# A fitted model's guesses for materials that may not exist

With ML-r2SCAN+rVV10, we obtain for Ag2Cu3Co5P10Se30 (Immm, no. 71) (absolute temperature 300 K) a tunnelling percent of conductivity of 24.4. With ML-r2SCAN + SOC, we obtain for C2H13IO12Se2W (P-1) a r2SCAN gap with the coupling of 3.51 eV. With ML-r2SCAN+U, we obtain for Fe4NiMgO8 (R3m, no. 160) (absolute temperature 300 K) a four phonon percent of heat carrying phonons scattering of 3.98. Calculations on In0.9375Al0.0625As0.5P0.5/In0.5Ga0.5As on GaAs(001) with ML-HSE06 + SOC yield a predicted first layer's gap of 0.99 eV. Calculations on Fe4ZrNaSi4O14 (R3m, no. 160) with ML-r2SCAN+U shifted to the HSE06 gap yield a birefringence at 589 nm of 0.0237. Calculations on VScNaCl6 (P-31c, no. 163) with ML-r2SCAN+U yield a gap slope with pressure of -33 meV/GPa. Calculations on Ba2Mn3Nb3Mo3Ir7 (F-43m) with ML-r²SCAN yield a reflectance (650 nm) of 55.4 %. With ML-r²SCAN, we obtain for RhScBa3O6 (R-3c, no. 167) a highest phonon frequency of 593 cm-1.